Surrogate-model predictions

Q: What does surrogate HSE06 give for the complex formed by a tin atom occupying a gallium lattice site and vanadium at an interstitial site in GaP (remark: shallow levels aren't counted)?
A: The transition level above valence band (+3/+2) is 0.22 eV.

Q: What does ML-HSE06 give for substitutional Zr on the Ge site adjacent to substitutional N on the O site in rutile GeO2 (remark: shallow levels aren't counted)?
A: The transition level above valence band (+5/+3) is 0.34 eV.

Q: What does estimated HSE06 give for the Ba_Hf-Co_i pair in monoclinic HfO2 (P21/c) (remark: shallow levels aren't counted)?
A: The thermodynamic charge transition level (-2/-3) from the valence band is 5.39 eV.

Q: What does ML-predicted HSE06 give for the Ba_Zr-Ti_Zr pair in monoclinic ZrO2 (remark: shallow levels aren't counted)?
A: The energy of the 0/-2 transition above the valence band top is 1.75 eV.

Task: estimate the ML-predicted HSE06 result for Zn replacing a Ga atom next to interstitial Na in InGaZnO4 (P2/m) (an ordered alloy) (remark: shallow levels aren't counted).
Answer: ε(+1/0) above the valence band maximum 0.17 eV

Q: What does ML-predicted HSE06 give for Ga in place of one Hf atom paired with an O_i interstitial in Hf0.5Zr0.5O2 in hafnia's polar orthorhombic form, with Hf and Zr in alternate (001) planes (remark: shallow levels aren't counted)?
A: The (-1/-3) level measured from the valence band maximum is 2.46 eV.

Q: What does surrogate HSE06 give for the nearest-neighbour configuration of a single Be atom replacing Si and the Cu_i defect in α-quartz SiO2 (remark: shallow levels aren't counted)?
A: The 0/-1 ionization level above the VBM is 2.74 eV.

Task: estimate the ML-predicted HSE06 result for one Al atom in place of a host La atom immediately neighbouring Zn substituting for La in hexagonal La2O3 (remark: shallow levels aren't counted).
Answer: ε(0/-1) − E_V 0.93 eV

Q: What does ML-HSE06 give for the first-neighbour pair formed by the Nb-on-Ga substitution and the Al_Ga substitutional defect in wurtzite GaN (remark: shallow levels aren't counted)?
A: The +2/+1 level, VBM-referenced is 2.08 eV.

Task: estimate the ML-estimated DFT-HSE06 result for a substitutional gallium impurity at the silicon site next to a substitutional vanadium impurity at the silicon site in 4H-SiC (remark: shallow levels aren't counted).
Answer: transition level above valence band (0/-1) 1.57 eV

Task: estimate the ML-HSE06 result for H at an interstitial site next to the B_Al substitutional defect in α-Al2O3 (remark: shallow levels aren't counted).
Answer: ε(+2/+1) above the valence band maximum 0.19 eV

Task: estimate the ML-predicted HSE06 result for B substituting for Ti paired with N substituting for O in rutile TiO2 (P42/mnm) (remark: shallow levels aren't counted).
Answer: +6/+4 thermodynamic level (from VBM) 0.68 eV

Task: estimate the ML-HSE06 hybrid DFT result for vanadium (V, which isn't a vacancy) on Si's site next to interstitial Cu in diamond cubic Si (Fd-3m) (remark: shallow levels aren't counted).
Answer: (+2/+1) CTL above the VBM 0.15 eV

Q: What does ML-estimated HSE06 give for one Mg atom in place of a host Sn atom and the Mg-on-Sn substitution on neighbouring sites in litharge-type SnO (remark: shallow levels aren't counted)?
A: The transition level above valence band (0/-2) is 0.44 eV.

Task: estimate the estimated HSE06 result for F on the O site next to Hf on the Mg site in periclase (MgO) (remark: shallow levels aren't counted).
Answer: +2/+1 thermodynamic level (from VBM) 4.93 eV

Task: estimate the ML-estimated HSE06 result for Cu substituting for Sc paired with Se substituting for O at nearest-neighbour distance in cubic Sc2O3 (remark: shallow levels aren't counted).
Answer: transition level above valence band (+2/+1) 1.57 eV

Q: What does ML-estimated HSE06 give for the 1NN complex of B occupying one C site with Cl on the C sublattice in diamond (C) (remark: shallow levels aren't counted)?
A: The ε(+1/0) referenced to the valence band edge is 3.35 eV.

Q: What does surrogate HSE06 give for the nearest-neighbour configuration of a single Mg atom replacing Mo and one Ti atom in place of a host Mo atom in bulk 2H-MoS2 (remark: shallow levels aren't counted)?
A: The ε(0/-1) referenced to the valence band edge is 0.03 eV.

Q: What does estimated HSE06 give for substitutional Mg on the Sn site paired with the Ca_Sn substitutional defect at nearest-neighbour distance in rutile SnO2 (P42/mnm) (remark: shallow levels aren't counted)?
A: The (-2/-3) level measured from the valence band maximum is 2.09 eV.

Q: What does ML-HSE06 give for potassium in place of one indium atom paired with interstitial fluorine in cubic In2O3 (remark: shallow levels aren't counted)?
A: The thermodynamic 0/-1 level above the valence band is 0.97 eV.

Task: estimate the surrogate HSE06 result for the first-neighbour pair formed by the Ge_Al substitutional defect and the Fe_Al substitutional defect in wurtzite AlN (remark: shallow levels aren't counted).
Answer: transition level above valence band (+1/0) 2.77 eV

Task: estimate the surrogate HSE06 result for Zn substituting for Ge immediately neighbouring the Ga-on-Ge substitution in diamond-cubic Ge (remark: shallow levels aren't counted).
Answer: location of ε(-2/-3) above the valence band edge 0.5 eV

Q: What does estimated HSE06 give for substitutional Ta on the Ce site and the Zr_Ce substitutional defect side by side in fluorite CeO2 (remark: shallow levels aren't counted)?
A: The ε(0/-1) above the valence band maximum is 3.43 eV.

Task: estimate the ML-estimated HSE06 result for a single Y atom replacing Be immediately neighbouring one Zr atom in place of a host Be atom in wurtzite BeO (remark: shallow levels aren't counted).
Answer: position of the -1/-2 level above the VBM 8.9 eV

Q: What does surrogate HSE06 give for substitutional Ru on the Si sublattice beside Be replacing a Ge atom in SiGe, ordered as zinc blende (the real alloy is random) (remark: shallow levels aren't counted)?
A: The transition level above valence band (0/-1) is 0.82 eV.

Task: estimate the surrogate HSE06 result for an As_Te substitution paired with substitutional Fe on the Cd sublattice in zinc-blende CdTe (F-43m) (remark: shallow levels aren't counted).
Answer: location of ε(0/-1) above the valence band edge 0.44 eV

Q: What does ML-HSE06 give for the V_Ga-C_i complex in beta-Ga2O3 (C2/m) (remark: shallow levels aren't counted)?
A: The transition level above valence band (+1/0) is 1.57 eV.

Q: What does estimated HSE06 give for a F atom occupying an O site next to Mo in place of one Hf atom in hafnon, HfSiO4 (remark: shallow levels aren't counted)?
A: The -2/-3 level relative to the VBM is 6.49 eV.

Task: estimate the ML-estimated HSE06 result for a single Sr atom replacing Ga and the Mg-on-Ga substitution side by side in zinc-blende GaAs (remark: shallow levels aren't counted).
Answer: +1/0 charge-state transition energy above the VBM 0 eV

Task: estimate the ML-predicted HSE06 result for a nearest-neighbor pair of Sr substituting for Si and Mg at a Si site in β-Si3N4 (remark: shallow levels aren't counted).
Answer: transition level above valence band (0/-1) 1.23 eV

Q: What does estimated HSE06 give for arsenic replacing an oxygen atom next to substitutional carbon on the oxygen sublattice in C-type Y2O3 (remark: shallow levels aren't counted)?
A: The transition level above valence band (+1/0) is 3.53 eV.